V12MgGe3 in Pmmm was studied in ML-r2SCAN meta-GGA, where its solar energy absorption of an opaque layer equals 38.8 %.